Rough figures, taken from calculations and perturbed at random

When vacancy-assisted Sc on Ga sites (with V_Ga) [-3] in GaAs (F-43m) (zinc-blende) is calculated with approximate r2SCAN, the migration barrier (in all three dimensions) is 1.8 eV.
We ran approximate HSE06 on diffusing Si interstitials in the +4 charge state in InGaZnO4 (P2/m) (ordered crystalline) (remark: In r2SCAN a form with the displaced host atom further from the guest, or the host further rearranged, lies up to 0.4 eV below the lowest compact form) and found that its migration barrier (along [0 1 0]) is 2.47 eV.
We ran approximate r2SCAN on mobile interstitial Be carrying total charge +2 in SnO (P4/nmm) (tetragonal) and found that its migration barrier (within the (0 0 1) plane) is 0.14 eV.
We ran approximate r2SCAN on mobile interstitial Zn with charge +2 in hafnon, HfSiO4 and found that its energy barrier for diffusion (excluding formation) (along [0 0 1]) is 0.14 eV.
We ran approximate HSE06 on the +2 state of Cu on interstitial sites in rutile GeO2 (unpaired electrons: 1) and found that its migration enthalpy (along [0 0 1]) is 0.13 eV.
We ran approximate HSE06 on the interstitial W atom [0] in ZnTe (F-43m) (zinc-blende, unpaired electrons: 4) (remark: The search reached its limit of time before it had tried every likely hop, so a lower path is likelier than usual) and found that its activation energy for migration (in all three dimensions) is 1.32 eV.
When the interstitial As atom with charge +5 in Hf0.5Zr0.5O2 in hafnia's polar orthorhombic form, with Hf and Zr in alternate (001) planes is calculated with approximate r2SCAN, the energy barrier for diffusion (excluding formation) (along [1 0 0]) is 2.38 eV.
We ran approximate r2SCAN on the -1 state of Au in interstitial configuration in Al2O3 (corundum) (remark: In r2SCAN a form with the displaced host atom further from the guest, or the host further rearranged, lies up to 0.1 eV below the lowest compact form) and found that its activation energy for migration (in all three dimensions) is 1.02 eV.